However they are worded, all statements below give machine-learned estimates of the named method's results, not calculations or measurements. Some random noise has been added.

System: a single C interstitial at the boundary between Si(110) and a film of Be (remark: an idealized interface); functional: estimated DFT (r2SCAN); segregation energy (energy change on moving the dopant from inside the semiconductor to its most stable interface site): -3.2 eV.
Note on the P3V complex in diamond-cubic germanium: overall cluster binding energy (all species neutral, positive when more stable than the fully separated parts) with estimated hybrid DFT (HSE06) is 4.0 eV.
Note that the estimated hybrid DFT (HSE06) binding energy Eb (neutral pair from neutral constituents, positive means attraction) for F on Ge's site next to interstitial Ti in diamond-cubic Ge (Fd-3m) is about 2.3 eV.
Result for the Cl_O-Pt_In complex in cubic In2O3, estimated hybrid DFT (HSE06) level, pair binding energy for neutral pair from neutral constituents (positive if bound): -0.1 eV.
